Estimated by a model fitted to DFT

| compound | theory | separation work [J m⁻²] |
|---|---|---|
| Cu2HgSiS4(110) [Pmn21] covered by ZnO(10-10) [P63mc] | ML-estimated r²SCAN+rVV10 | 0.72 |
| Pd13Te3(100) [Fd-3m] covered by NbRu(101) [P4/mmm] | ML-estimated r²SCAN+rVV10 | 3.83 |